Estimated by a model fitted to DFT

Within surrogate HSE06, the 1NN complex of a vacant Sn site with one Ge atom in place of a host Sn atom in rutile SnO2 is found to have a complex binding energy, Ge_Sn(0) + v_Sn(-1) → Ge_Sn–v_Sn(-1) of 0.57 eV. Within ML-HSE06, the Be_Hf-Cd_Hf complex in HfZrO4 (Pc) (an ordered alloy) is found to have a fixed-charge binding energy for Be_Hf(0) + Cd_Hf(0) → Be_Hf–Cd_Hf(0) of 1.58 eV. The first-neighbour pair formed by a single C atom replacing O and As on the Hf sublattice in monoclinic HfO2 was studied in estimated HSE06, where its energy gain upon As_Hf(+1) + C_O(-2) → As_Hf–C_O(-1) equals 2.79 eV. A Ga_Si substitution beside cadmium in place of one silicon atom in α-quartz SiO2 (P3221) was studied in ML-HSE06, where its binding energy, neutral complex from neutral partners equals 1.29 eV. Substitutional C on the Al site and Re substituting for Al side by side in wurtzite AlN was studied in ML-estimated HSE06, where its binding energy for C_Al(+1) + Re_Al(0) → C_Al–Re_Al(+1) equals 0.76 eV. Within ML-HSE06, one Co atom in an interstitial position adjacent to Y occupying one C site in 4H-SiC is found to have a binding energy (positive if they attract) (Y_C(+1) + Co_i(+1) → Y_C–Co_i(+2)) of 0.82 eV. A complex of In at a Sn site and P replacing an O atom in α-SnO was studied in surrogate HSE06, where its neutral complex dissociation energy equals 0.49 eV. Within ML-predicted HSE06, a complex of Re replacing a Zn atom and a Fe atom at an interstitial site in wurtzite ZnO is found to have a binding energy (positive if they attract) (Re_Zn(+1) + Fe_i(+1) → Re_Zn–Fe_i(+2)) of -0.14 eV.